| Compound | Symmetry | Case | Functional | Remark | Result |
|---|---|---|---|---|---|
| amorphous HfO2 covered by largely disordered AlMg | - | - | ML-r2SCAN meta-GGA | a learned potential made the glass; this method failed a lab check | effective work function 3.4 eV |
| amorphous HfO2 covered by MgIr | - | - | ML-r2SCAN meta-GGA | a learned potential made the glass; this method failed a lab check | effective work function 3.5 eV |
| CrNb3Se6 | P1, triclinic | - | ML-HSE06 hybrid DFT | - | estimated E_gap 0.0 eV |
| Bi (elemental bismuth) | R-3m, rhombohedral | tin dissolved at low concentration | ML-r2SCAN+rVV10 | - | enthalpy of solution from the pure element 0.2 eV |
| interface between CoGa and GaN (0001) | - | - | ML-r2SCAN with HSE06 band edges | this method failed a lab check | Schottky barrier height for electrons 1.0 eV |
| IrO(OH) | Pmn21 | - | ML-r2SCAN+rVV10 | - | hole eff. mass 1.4 m0 |
| InAs/Ga0.375In0.625Sb grown on In0.25Ga0.75Sb(001) | - | - | ML-HSE06 + SOC | this method failed a lab check | CBO (In0.625Ga0.375Sb − InAs) 0.7 eV |
| iron in copper at 850 K | - | - | ML-r2SCAN meta-GGA | - | grain boundary segregation free energy -0.1 eV |
| K8MnTl8VI12 | Fm-3m, cubic | - | ML-r2SCAN+rVV10 | - | estimated E_gap 1.4 eV |
| SeP2 | P4/nmm, tetragonal | - | ML-r2SCAN+rVV10 | - | formation enthalpy 0.1 eV atom⁻¹ |
| hexagonal Zr5Ge3 (10-10)/tetragonal ZnSnAs2 (100) interface, fit 2 | - | - | ML-r2SCAN+rVV10 | this method failed a lab check | W_sep 2.7 J/m^2 |
| K2Mg3CuO6 | C2/m, monoclinic | - | ML-r2SCAN meta-GGA | - | formation enthalpy -1.9 eV atom⁻¹ |
| amorphous HfSiO4 covered by crystalline HfNbC2 | - | - | ML-r2SCAN meta-GGA | a learned potential made the glass | rigid work of separation 1.2 J/m^2 |
| melt-quenched amorphous Si0.68Al0.28Ti0.04O1.86 | - | - | ML-r2SCAN meta-GGA | a learned potential made the glass | estimated E_g including tail states 3.5 eV |
| Mg2ZnO3 | Cmc21 | Rh on Mg's site, in the growth that favours it most | ML-r2SCAN with HSE06 band edges | further charges may be stable | ΔH_f (E_F = E_VBM + E_g/2) 1.7 eV |
| C18H20N4O6 | P-1 | - | ML-HSE06 hybrid DFT | - | estimated E_gap 3.4 eV |